Learned estimates of DFT results for known or invented materials (not first-principles results)

- Y3InS6 [Ia-3], (111) surface plane: ML-r2SCAN+rVV10 valence band maximum below the vacuum level 6.07 eV
- AlCd6In2Ag3S12 [P4/n], (100) surface plane: ML-r2SCAN meta-GGA valence band maximum below the vacuum level 5.89 eV
- Ge3SeO4 [Imma], (011) surface plane: ML-r2SCAN meta-GGA valence band maximum below the vacuum level 5.65 eV
- ScSbSe3 [Pnma], (001) surface plane: ML-r2SCAN+D4 valence band maximum below the vacuum level 5.70 eV
- MgHfN2 [P4/nmm], (001) surface plane: ML-r2SCAN meta-GGA valence band maximum below the vacuum level 3.91 eV
- Li3Bi2P3O12 [C2/c], (010) surface plane: ML-r2SCAN meta-GGA valence band maximum below the vacuum level 6.77 eV
- Y12SiO20 [I-4], (130) surface plane: ML-r2SCAN meta-GGA valence band maximum below the vacuum level 5.09 eV
- RbLu2SbTe2 [P-3m1], (01-12) surface: ML-r2SCAN+rVV10 valence band maximum below the vacuum level 4.00 eV
- CdIn4P4S [R3m], (11-20) surface: ML-r2SCAN meta-GGA valence band maximum below the vacuum level 5.52 eV
- AlSiS [R-3m], (0001) surface: ML-r2SCAN+D4 valence band maximum below the vacuum level 4.78 eV
- GdY(PO4)2 [I-4m2], (100) surface: ML-r2SCAN meta-GGA valence band maximum below the vacuum level 7.48 eV
- magnesium titanate (MgTiO3) [R3c], (11-20) surface plane: ML-r2SCAN meta-GGA valence band maximum below the vacuum level 7.15 eV
- SrMg2O3 [P-3m1], (01-12) surface: ML-r2SCAN meta-GGA valence band maximum below the vacuum level 4.01 eV
- CdP4O11 [P-6], (111) surface: ML-r2SCAN meta-GGA valence band maximum below the vacuum level 7.65 eV
- Tl2HfO3 [Cmc21], (100) surface plane: ML-r2SCAN meta-GGA valence band maximum below the vacuum level 5.36 eV
- CdInAsTe [R3m], (11-20) surface plane: ML-GGA-PBEsol valence band maximum below the vacuum level 5.24 eV
- Bi3S4Br [C2/m], (112) surface: ML-r2SCAN meta-GGA valence band maximum below the vacuum level 5.94 eV
- SnBrCl [Pnma], (010) surface plane: ML-r2SCAN+rVV10 valence band maximum below the vacuum level 6.56 eV
- Zn2Be2Se3S [Pmn21], (001) surface plane: ML-r2SCAN meta-GGA valence band maximum below the vacuum level 6.22 eV
- MgReBr6 [P-31c], (30-31) surface plane: ML-r2SCAN meta-GGA valence band maximum below the vacuum level 6.59 eV
- ScHf(CN2)2N [P3c1], (01-12) surface plane: ML-r2SCAN meta-GGA valence band maximum below the vacuum level 5.80 eV
- rutile-type vanadium(II) fluoride, (110) surface plane: ML-r2SCAN meta-GGA valence band maximum below the vacuum level 3.90 eV
- Tb3ReO7 [Amm2], (031) surface plane: ML-r2SCAN meta-GGA (remark: 4f levels left out) valence band maximum below the vacuum level 4.23 eV
- AcNpO4 [C2/c], (010) surface plane: ML-r2SCAN+rVV10 valence band maximum below the vacuum level 4.63 eV
- TlAl26P27 [F-43m], (311) surface: ML-r2SCAN meta-GGA valence band maximum below the vacuum level 5.66 eV
- CoV2O5 [C2/c], (11-1) surface plane: ML-r2SCAN+U+rVV10 valence band maximum below the vacuum level 5.77 eV
- K2Na4Zn2O5 [P42/mnm], (201) surface plane: ML-r2SCAN meta-GGA valence band maximum below the vacuum level 2.86 eV
- Ag2Ti2O5 [P21/c], (001) surface: ML-r2SCAN meta-GGA valence band maximum below the vacuum level 5.69 eV
- AgHg2BSe4 [I-42m], (102) surface plane: ML-r2SCAN+rVV10 valence band maximum below the vacuum level 5.55 eV
- LiSbS2 [R-3m], (10-14) surface plane: ML-r2SCAN meta-GGA valence band maximum below the vacuum level 4.67 eV
- CaScCH [P63mc], (11-21) surface plane: ML-r2SCAN+rVV10 valence band maximum below the vacuum level 3.18 eV
- sodium lanthanum oxide (NaLaO2) [I41/amd], (001) surface plane: ML-r2SCAN meta-GGA valence band maximum below the vacuum level 3.80 eV